Properties predicted by machine learning for possibly hypothetical materials (not calculations)

1. Cr₅Ge (space group P4/nmm, No. 129): ML-DFT-r2SCAN ΔE_f 0.03 eV/atom
2. LiSeAlF6 (space group P42nm): ML-r²SCAN+U ΔE_f -2.88 eV/atom
3. Li₂SrUF₈ (space group P3̄m1, No. 164): ML-r²SCAN+U+rVV10 ΔE_f -3.77 eV/atom
4. Zr₂InGe (space group P2₁2₁2, No. 18): ML-DFT-r2SCAN ΔE_f -0.64 eV/atom
5. Sm₃O₃(PO₄) (space group P2₁/c, No. 14): ML-DFT-r2SCAN ΔE_f -3.50 eV/atom
6. GdAuO₃ (space group Pnma, No. 62): ML-DFT-HSE06 ΔE_f -1.81 eV/atom
7. IrS₂ (space group Cmce, No. 64): ML-r²SCAN+rVV10 ΔE_f -0.38 eV/atom
8. Mg6ZnAl2 (space group P-62m): ML-DFT-r2SCAN ΔE_f -0.01 eV/atom
9. SrLaMoPbO6 (space group Cmm2): ML-r²SCAN+U ΔE_f -2.61 eV/atom
10. CsRbP₃ (space group P1, No. 1): ML-r²SCAN+rVV10 ΔE_f -0.56 eV/atom
11. Y₃Zr₂N₄ (space group P3̄m1, No. 164): ML-DFT-PBEsol ΔE_f -1.67 eV/atom
12. Sc₃PS₆ (space group P3̄, No. 147): ML-HSE06+D3 ΔE_f -1.58 eV/atom
13. AlCr₃Te₁₉I₁₀ (space group R3̄c, No. 167): ML-HSE06+D3 ΔE_f -0.27 eV/atom
14. MgAg₃Zn₂ (space group Cmmm, No. 65): ML-DFT-r2SCAN ΔE_f -0.09 eV/atom
15. Ti2IrO4 (space group Pbcn): ML-r²SCAN+rVV10 ΔE_f -2.54 eV/atom
16. BaGaIO6 (space group P-31c): ML-DFT-r2SCAN ΔE_f -1.62 eV/atom
17. Sc₂AgIn₃ (space group Pmm2, No. 25): ML-DFT-r2SCAN ΔE_f -0.39 eV/atom
18. Cs₄Be₃Cu₃AgHgTe₈ (space group Pbcm, No. 57): ML-DFT-r2SCAN ΔE_f -0.65 eV/atom
19. CaHfZr₇Cr₄Ag (space group P4/mmm, No. 123): ML-DFT-r2SCAN ΔE_f 0.08 eV/atom
20. Mg₃Te₂Se (space group Cc, No. 9): ML-DFT-HSE06 ΔE_f -1.16 eV/atom
21. Mg₄MnSe₅ (space group C2/m, No. 12): ML-r²SCAN+rVV10 ΔE_f -1.37 eV/atom
22. Ba₃Mg₄Sc₄ (space group Immm, No. 71): ML-DFT-r2SCAN ΔE_f 0.10 eV/atom
23. Ca₁₁ZnSnAu (space group P6̄m2, No. 187): ML-DFT-r2SCAN ΔE_f -0.28 eV/atom
24. CePrHf2As2C2 (space group R3m): ML-r²SCAN+rVV10 ΔE_f -1.05 eV/atom